Output of a DFT surrogate for known or invented materials (not calculations):

ML-r2SCAN+rVV10 with HSE06 band edges run on Mg₂Si (110) [Fm3̄m]/NaInSe₂ (101̄4) [R3̄m] heterointerface finished: valence-band offset (film minus the substrate) = 1.8 eV
ML-r2SCAN+rVV10 with HSE06 band edges run on P63mc GaN(11-20) on P2/c Lu2WO6(100) finished: valence-band offset (film minus the substrate) = 2.2 eV
ML-r2SCAN+rVV10 with HSE06 band edges run on Sr₃BiN (110) [Pm3̄m]/MoS₂ (0001) [R3m] heterointerface finished: valence-band offset (film minus the substrate) = 1.1 eV
ML-r2SCAN+rVV10 with HSE06 band edges run on RbO (001) [Immm]/As₂Se₃ (010) [P2₁/c] heterointerface finished: valence-band offset (film minus the substrate) = 0.6 eV
ML-r2SCAN+rVV10 with HSE06 band edges run on R-3m KPrO2(0001) on R-3m Bi2Te2Se(0001) (remark: 4f levels left out) finished: valence-band offset (film minus the substrate) = 0.4 eV
ML-r2SCAN+rVV10 with HSE06 band edges run on CaWO₄ (001) [I4₁/a]/AlGaAs₂ (100) [P4̄m2] [zincblende (110)] heterointerface finished: valence-band offset (film minus the substrate) = -4.2 eV
ML-r2SCAN+rVV10 with HSE06 band edges run on CoCr₂O₄ (110) [Fd3̄m]/Ge (100) [Fd3̄m] heterointerface, coincidence cell 2 finished: valence-band offset (film minus the substrate) = -2.1 eV
ML-r2SCAN+rVV10 with HSE06 band edges run on Gd₂O₃ (110) [Ia3̄]/Na₂Se (111) [Fm3̄m] heterointerface (remark: 4f levels left out) finished: valence-band offset (film minus the substrate) = -1.2 eV